Machine-learning estimates, not calculations

According to ML-estimated r2SCAN+rVV10, Ge(100) (Fd-3m) on a PaOBr3(10-1) (C2/m) substrate has a work of separation of 0.29 J/m².
At the ML-estimated r2SCAN+rVV10 level, HfB12(100) (Fm-3m) on a Ga2O3(01-12) (R-3c) substrate (remark: this method failed a lab check: work of separation) shows a work of separation of 3.1 J/m².
According to ML-estimated r2SCAN+rVV10, AuSn4(110) (Ccce) on an Au(100) (Fm-3m) substrate has a work of separation of 1.83 J/m².
At the ML-estimated r2SCAN+rVV10 level, Nb5Se4(100) (I4/m) on a Li2Te(111) (Fm-3m) substrate (remark: this method failed a lab check: work of separation) shows a work of separation of 0.18 J/m².
According to ML-estimated r2SCAN+rVV10, ZrGe2(001) (Cmcm) on a Sb2Te(0001) (P-3m1) substrate has a work of separation of 0.74 J/m².
According to ML-estimated r2SCAN+rVV10, C2/m TaSb2(10-1) on P63/mmc Mg(10-10) has a work of separation of 1.08 J/m².
According to ML-estimated r2SCAN+rVV10, Pd(100) (Fm-3m) on a CuBS2(110) (I-42d) substrate (remark: this method failed a lab check: work of separation) has a work of separation of 1.73 J/m².
At the ML-estimated r2SCAN+rVV10 level, Zr(0001) (P63/mmc) on a BiOF(001) (P4/nmm) substrate (remark: this method failed a lab check: work of separation) shows a work of separation of 2.73 J/m².
According to ML-estimated r2SCAN+rVV10, AgMg(110) in contact with Ca-terminated CaZrO3(010) (remark: this method failed a lab check: a work of adhesion's change between two substrates) has a work of separation of 0.99 J/m².
According to ML-estimated r2SCAN+rVV10, LaSn3(110) (Pm-3m) on a ZrN(100) (Fm-3m) substrate has a work of separation of 1.45 J/m².
According to ML-estimated r2SCAN+rVV10, I4/mcm Ta2B(101) on Fm-3m Pt(110) has a work of separation of 7.06 J/m².
According to ML-estimated r2SCAN+rVV10, C2/m In2Si2O7(010) on P2/c MgWO4(010) has a work of separation of 0.87 J/m².
At the ML-estimated r2SCAN+rVV10 level, NbGe2(0001) (P6222) on an Au(100) (Fm-3m) substrate shows a work of separation of 2.55 J/m².
At the ML-estimated r2SCAN+rVV10 level, LaTe(100) (Fm-3m) on a La(0001) (P63/mmc) substrate shows a work of separation of 1.22 J/m².
At the ML-estimated r2SCAN+rVV10 level, I-4 ZnGa2S4(100) on P42/nmc ZrO2(001) shows a work of separation of 0.66 J/m².
At the ML-estimated r2SCAN+rVV10 level, LaRh2(110) (Fd-3m) on an Y3TaO7(100) (C2221) substrate (remark: this method failed a lab check: work of separation) shows a work of separation of 2.38 J/m².
At the ML-estimated r2SCAN+rVV10 level, Ca3WO6(010) (P21/c) on a BeTe(110) (F-43m) substrate shows a work of separation of 1.64 J/m².
According to ML-estimated r2SCAN+rVV10, Pt(111) (Fm-3m) on a CoSi(110) (P213) substrate has a work of separation of 4.18 J/m².
According to ML-estimated r2SCAN+rVV10, Nb(110) (Im-3m) on a Dy(10-10) (P63/mmc) substrate has a work of separation of 2.83 J/m².
At the ML-estimated r2SCAN+rVV10 level, P-3m1 CaMg2Sb2(0001) on R-3m RbHoSe2(10-11) shows a work of separation of 0.46 J/m².
According to ML-estimated r2SCAN+rVV10, Pm-3m ThRh3(111) on Fm-3m Pd(111) has a work of separation of 3.77 J/m².
According to ML-estimated r2SCAN+rVV10, Li3Sb(110) (Fm-3m) on a GaP(110) (F-43m) substrate has a work of separation of 0.86 J/m².
At the ML-estimated r2SCAN+rVV10 level, LaCu2(0001) (P6/mmm) on a HfB2(10-11) (P6/mmm) substrate shows a work of separation of 3.23 J/m².
According to ML-estimated r2SCAN+rVV10, Pa-3 MgSe2(110) on Cmcm NaAlF4(010) has a work of separation of 0.22 J/m².
According to ML-estimated r2SCAN+rVV10, Co2AlSi2(0001) (P-3m1) on a Pd20Te7(11-20) (R-3) substrate has a work of separation of 2.85 J/m².
At the ML-estimated r2SCAN+rVV10 level, TiGe2(111) (Fddd) on a ScTaO4(110) (P2/c) substrate (remark: this method failed a lab check: work of separation) shows a work of separation of 0.57 J/m².
According to ML-estimated r2SCAN+rVV10, P4/mmm TiAl(110) on Im-3m V(110) has a work of separation of 3.99 J/m².
According to ML-estimated r2SCAN+rVV10, LaRh2(110) (Fd-3m) on a CdP2(100) (Pna21) substrate (remark: this method failed a lab check: work of separation) has a work of separation of 2.15 J/m².
According to ML-estimated r2SCAN+rVV10, V3S(110) (I-42m) on a Nb2B3(010) (Cmcm) substrate has a work of separation of 4.75 J/m².
At the ML-estimated r2SCAN+rVV10 level, Sc(0001) in contact with Al-terminated V2AlC(0001) (remark: this method has passed no lab check, and failed one on pairs that react) shows a work of separation of 3.2 J/m².
At the ML-estimated r2SCAN+rVV10 level, HfO2(001) (Pbca) on a TiS3(001) (P21/m) substrate shows a work of separation of 0.27 J/m².
According to ML-estimated r2SCAN+rVV10, YSi2(001) (I41/amd) on a Zr(10-11) (P63/mmc) substrate has a work of separation of 3.65 J/m².